# Values estimated by a neural network for real and hypothetical materials

When Ga3SnZn12 in P4/mmm, No. 123 is calculated with ML-DFT-r2SCAN, the width of the photon-energy range with hyperbolic dispersion is 0.000 eV.
We ran ML-r2SCAN+rVV10 on FRhSe in P3m1, No. 156 and found that its universal anisotropy index (5G_V/G_R + K_V/K_R − 6) is 3.8.
When CrRh2Zn in P4/mmm, No. 123 is calculated with ML-DFT-r2SCAN, the volume-specific absorption cross-section σ_abs/V of a small sphere in H₂O (400–700 nm) is 11.8 μm²/μm³.
We ran ML-r2SCAN shifted to the HSE06 gap on SrAg2SeO6 in P21/c and found that its zero-frequency electronic refractive index is 2.94.
We ran ML-DFT-r2SCAN on IrO12RuTl2V2 in Pnna, No. 52 and found that its maximum integrated spin magnetization within an atomic sphere is 1.06 μB.
We ran ML-r2SCAN+rVV10 on Mg2HgZnSe4 in I-4 and found that its atomic volume is 25.8 Å³/atom.
When MgMo2O10P2 in P1, No. 1 is calculated with ML-r2SCAN+U, the effective mass of holes in the c direction is 1.11 m_0.
When Ga25InN4 in R-3m, No. 166 is calculated with ML-DFT-r2SCAN, the elastic stiffness C44 is 34.6 GPa.
We ran ML-DFT-r2SCAN on KLiAgPS4 in I-4 and found that its ab-plane hole mass is 1.09 m_0.
When TaGe2Mg5 in I4/mmm is calculated with ML-DFT-r2SCAN, the R at the reflectance dip is 49.4 %.
We ran ML-r2SCAN+rVV10 shifted to the HSE06 gap on C14H14F4O2 in P-1, No. 2 and found that its theoretical maximum power conversion efficiency of a 0.5 μm thick solar cell from direct absorption is 0.0 %.
When AgAlMg2O4 in P63/mmc, No. 194 (absolute temperature 300 K) is calculated with ML-r2SCAN+rVV10, the Wigner coherence term as a percentage of total κ_L is 1.2.
When AgY2Zn3 in P-1, No. 2 is calculated with ML-DFT-r2SCAN, the wavelength of the dip in reflectivity is 411 nm.
We ran ML-DFT-r2SCAN on AuCoPtV in Pmmm, No. 47 and found that its α_s (opaque sample) is 37.2 %.
We ran ML-DFT-r2SCAN on Ba4O8Pb7Pd in I4/mmm, No. 139 and found that its estimated band gap in the presence of spin-orbit coupling is 0.01 eV.
We ran ML-r2SCAN+rVV10 with HSE06 band edges on the cubic SrN2O6(100)/B3 beryllium telluride (100) heterojunction and found that its barrier height for electrons going from BeTe to SrN2O6 is -1.51 eV.
When AuW2 in C2/m, No. 12 is calculated with ML-DFT-r2SCAN, the estimated band gap in the presence of spin-orbit coupling is 0.00 eV.
We ran ML-r2SCAN+rVV10 on Tc4PoSe3S4 in P-3m1 (at 300 K) and found that its τ_median of heat-conducting phonons is 30.9 ps.
When B2RuY in Pnma, No. 62 is calculated with ML-DFT-r2SCAN, the average sound velocity is 4.48 km s⁻¹.
When C10H8As14Zn in P-1, No. 2 is calculated with ML-r2SCAN+rVV10 shifted to the HSE06 gap, the theoretical maximum power conversion efficiency of a 0.5 μm thick solar cell from direct absorption is 15.5 %.
We ran ML-r2SCAN with HSE06 band edges on a Cl_Se center in scandium(III) selenide in Fddd, No. 70 (at the allowed chemical potentials that minimize its formation energy) (remark: further charges may be stable) and found that its defect formation energy ΔH_D,q (q = -1, E_F = E_V) is 2.84 eV.
We ran ML-r2SCAN+rVV10 and r2SCAN on CoHfK15S18U3 in Cc, No. 9 and found that its electron effective mass including polaronic renormalisation is 6.1 m_0.
When Ag4SbSn in F-43m, No. 216 is calculated with ML-DFT-r2SCAN, the volume-specific absorption cross-section σ_abs/V of a small sphere in H₂O (400–700 nm) is 13.5 μm²/μm³.
We ran ML-r2SCAN+rVV10 on Mo3O5Se5Te2 in Pc, No. 7 (absolute temperature 300 K) and found that its lattice thermal conductivity including grain-boundary scattering (100 nm grains) is 2.50 W/(m K).
When Ca4MnO5 in Pmmn, No. 59 is calculated with ML-r2SCAN+U, the net magnetization is 0.000 μB per atom.
When Bi2K3Nb3O12 in P31m, No. 157 is calculated with ML-DFT-r2SCAN, the phonon cutoff frequency is 925 cm⁻¹.
We ran ML-HSE06+SOC on the Zn0.75Cd0.25S0.1875Se0.125Te0.6875/SiGe (43.75% Ge) interface on Zn0.6875Cd0.3125Se(001) and found that its estimated band gap of Zn0.75Cd0.25S0.1875Se0.125Te0.6875 is 1.52 eV.
When IrZn3Ga in I4mm is calculated with ML-DFT-r2SCAN, the Debye temperature is 301 K.
We ran ML-DFT-r2SCAN on BaLaLi4Mg2Sc2Zr2 in P-3m1, No. 164 and found that its elastic stiffness C13 is 12 GPa.
When Hf2MgO7Sr2 in P-421m, No. 113 is calculated with ML-DFT-r2SCAN, the bandgap (r2SCAN, SOC not included) is 4.49 eV.
When antimony tetroxide in Pnma, No. 62 (absolute temperature 300 K) is calculated with ML-r2SCAN+rVV10, the phononic part of the thermal conductivity is 4.3 W/(m K).
We ran ML-DFT-r2SCAN on Au12LaTiY10 in Cmmm, No. 65 and found that its elastic stiffness C13 is 77 GPa.